These notes report only estimates from a machine-learned model of what the named methods would give, not calculations or measurements. Some random noise has been added.

Note that the estimated HSE06 defect-pair binding energy (all species neutral, positive for attraction) for the Mg_Si substitutional defect and the S_Si substitutional defect on neighbouring sites in SiGe, ordered as zinc blende (the real alloy is random) is about 1.6 eV.
For the incremental interstitial binding energy of an interstitial Ti atom added to the vacancy-centred Ga4V cluster in Si (remark: all defects neutral), estimated HSE06 yields 1.6 eV.
The predicted sequential binding energy (energy with which the preformed neutral cluster holds one further neutral interstitial) for the Bi4V cluster in germanium with one Hf atom in an interstitial position attached, using estimated HSE06, is 0.8 eV.
For the Mn interstitial bound to the N4V complex in Ge (Fd-3m) (remark: all defects neutral), estimated HSE06 gives the stepwise interstitial binding energy as 1.6 eV.
The estimated HSE06 data give the stepwise interstitial binding energy for the Na_i defect attached to the vacancy-centred S4V cluster in Si (Fd-3m) (remark: all defects neutral) as 2.48 eV.
This section concerns Na occupying one Ge site with Li substituting for Ge as its nearest neighbour in germanium, whose neutral-state binding energy in estimated HSE06 is 2.46 eV.
In this work, the incremental interstitial binding energy for a single Cl interstitial added to a vacancy with four C on neighbouring lattice sites in silicon (remark: all defects neutral) at the estimated HSE06 level is about 3.5 eV.
Using estimated HSE06, we find that the defect-pair binding energy (all species neutral, positive for attraction) for the first-neighbour pair formed by a single Ta interstitial and one N atom in an interstitial position in Si is 2.3 eV.
Checked the estimated HSE06 neutral-pair binding energy for Ag at a site normally held by Si as a nearest neighbour of the Sr-on-Si substitution in SiGe, ordered as zinc blende (the real alloy is random) and got 0.76 eV.
For a substitutional Hf atom next to substitutional Cd on the Si site in silicon, the estimated HSE06 association energy (energy released on pairing, with all species neutral) is about 0.9 eV.
The pair dissociation energy (energy needed to split the neutral pair into isolated neutral defects) obtained with estimated HSE06 for the nearest-neighbour pair of Hf at a site normally held by Si and the Zr_Ge substitutional defect in SiGe is 2.7 eV.
If estimated HSE06 is used for SiGe, ordered as zinc blende (the real alloy is random) with interstitial H sitting right next to Sn at a site normally held by Si, the resulting binding energy (neutral pair relative to its separate neutral parts, positive if bound) is 0.1 eV.
The table lists the estimated HSE06 pair binding strength (energy by which the neutral pair lies below its separate neutral constituents) for Zn substituting for Ge immediately neighbouring interstitial O in germanium as about 0.3 eV.
The pair binding energy (energy of the isolated neutral defects minus that of the neutral pair) for SiGe containing the Sc_i defect and Ba on the Si sublattice as nearest neighbours, according to estimated HSE06, is 2.58 eV.
Entry for the dopant-decorated vacancy Be4V in germanium with a single Nb interstitial attached (remark: all defects neutral): estimated HSE06 interstitial trapping energy = 2.1 eV.
Based on estimated HSE06, the pair binding strength (energy by which the neutral pair lies below its separate neutral constituents) for the Be_Ge substitutional defect next to Li at a site normally held by Ge in SiGe, ordered as zinc blende (the real alloy is random) is estimated at 0.90 eV.
